{"compound": "Nd₂Te₃ (neodymium sesquitelluride)", "space_group": "Pnma, No. 62", "method": "ML-r2SCAN+rVV10", "vibrational free energy (100 K) [meV/atom]": 10}
{"compound": "Nd₂BrClO₂", "space_group": "Cmc2₁, No. 36", "method": "ML-r2SCAN+rVV10", "vibrational free energy (100 K) [meV/atom]": 38}
{"compound": "Cs9LaLu3Bi3Se18", "space_group": "Pmn21", "method": "ML-r2SCAN+rVV10", "vibrational free energy (100 K) [meV/atom]": 7}
{"compound": "GeSn₂Hf₃(PO₄)₆", "space_group": "R3, No. 146", "method": "ML-r2SCAN+U", "vibrational free energy (100 K) [meV/atom]": 84}
{"compound": "ZrGeF6", "space_group": "P3m1", "method": "ML-r2SCAN+rVV10", "vibrational free energy (100 K) [meV/atom]": 44}
{"compound": "Mg₉In₂Bi", "space_group": "P1, No. 1", "method": "ML-r2SCAN meta-GGA", "vibrational free energy (100 K) [meV/atom]": 22}
{"compound": "CsRbLu2ZnF10", "space_group": "P21", "method": "ML-r2SCAN meta-GGA", "vibrational free energy (100 K) [meV/atom]": 37}
{"compound": "ScSi3P", "space_group": "P4/nmm", "method": "ML-r2SCAN meta-GGA", "vibrational free energy (100 K) [meV/atom]": 48}
{"compound": "Ca₃Ag₆S₄O₂", "space_group": "P3̄m1, No. 164", "method": "ML-r2SCAN meta-GGA", "vibrational free energy (100 K) [meV/atom]": 25}
{"compound": "Nb4Fe4Ge7", "space_group": "I4/mmm", "method": "ML-r2SCAN meta-GGA", "vibrational free energy (100 K) [meV/atom]": 32}
{"compound": "Sc₂ZrPt₄Sb₄", "space_group": "I4̄2m, No. 121", "method": "ML-r2SCAN meta-GGA", "vibrational free energy (100 K) [meV/atom]": 23}
{"compound": "Cd₃(AlO₃)As", "space_group": "P6₃/mmc, No. 194", "method": "ML-r2SCAN meta-GGA", "vibrational free energy (100 K) [meV/atom]": 46}
{"compound": "MgZn₇Sn₁₆O₄₀", "space_group": "Fmm2, No. 42", "method": "ML-r2SCAN meta-GGA", "vibrational free energy (100 K) [meV/atom]": 66}
{"compound": "HoIrC₂", "space_group": "Amm2, No. 38", "method": "ML-r2SCAN meta-GGA", "vibrational free energy (100 K) [meV/atom]": 66}
{"compound": "Zr3Sc4Ir6Pd2", "space_group": "R-3", "method": "ML-r2SCAN meta-GGA", "vibrational free energy (100 K) [meV/atom]": 22}
{"compound": "Sc4Ga2S", "space_group": "C2/m", "method": "ML-r2SCAN meta-GGA", "vibrational free energy (100 K) [meV/atom]": 32}
{"compound": "Li2Al2SeS3", "space_group": "Cc", "method": "ML-r2SCAN meta-GGA", "vibrational free energy (100 K) [meV/atom]": 49}
{"compound": "Hg₃MgTe₄", "space_group": "I4̄2m, No. 121", "method": "ML-r2SCAN+rVV10", "vibrational free energy (100 K) [meV/atom]": 5}
{"compound": "LuMg₃Ga₄N₃O₆", "space_group": "P2₁, No. 4", "method": "ML-r2SCAN meta-GGA", "vibrational free energy (100 K) [meV/atom]": 71}
{"compound": "Fe(SO4)F", "space_group": "C2/c", "method": "ML-r2SCAN+U", "vibrational free energy (100 K) [meV/atom]": 87}
{"compound": "BaZnGe2As4", "space_group": "I-42m", "method": "ML-r2SCAN meta-GGA", "vibrational free energy (100 K) [meV/atom]": 21}
{"compound": "Sr₂La₂Ag₂Te₃Se₃", "space_group": "Cm, No. 8", "method": "ML-r2SCAN+rVV10", "vibrational free energy (100 K) [meV/atom]": 10}
{"compound": "Ra₄Li₃La₂NpRe₂O₁₈", "space_group": "P2₁/c, No. 14", "method": "ML-r2SCAN meta-GGA", "vibrational free energy (100 K) [meV/atom]": 55}
{"compound": "V₂N (divanadium nitride)", "space_group": "Pnnm, No. 58", "method": "ML-r2SCAN meta-GGA", "vibrational free energy (100 K) [meV/atom]": 69}
{"compound": "Sn5O2(AsO4)2", "space_group": "P42/m", "method": "ML-r2SCAN meta-GGA", "vibrational free energy (100 K) [meV/atom]": 54}
{"compound": "SrMg2Ge2", "space_group": "I4/mmm", "method": "ML-r2SCAN meta-GGA", "vibrational free energy (100 K) [meV/atom]": 26}
{"compound": "Th3P4-type La₃S₄", "method": "ML-r2SCAN+rVV10", "vibrational free energy (100 K) [meV/atom]": 24}
{"compound": "Mg₂Sc₂Se₅", "space_group": "P3̄m1, No. 164", "method": "ML-r2SCAN+rVV10", "vibrational free energy (100 K) [meV/atom]": 27}
{"compound": "Mn₆SF₁₁", "space_group": "C2, No. 5", "method": "ML-r2SCAN+U", "vibrational free energy (100 K) [meV/atom]": 41}
{"compound": "BAsTe", "space_group": "Pca2₁, No. 29", "method": "ML-r2SCAN meta-GGA", "vibrational free energy (100 K) [meV/atom]": 51}
{"compound": "Na₇O₂(PO₄)", "space_group": "P4̄2₁m, No. 113", "method": "ML-r2SCAN meta-GGA", "vibrational free energy (100 K) [meV/atom]": 59}
{"compound": "Rb₂CaV₄O₁₂", "space_group": "P4/nbm, No. 125", "method": "ML-r2SCAN meta-GGA", "vibrational free energy (100 K) [meV/atom]": 65}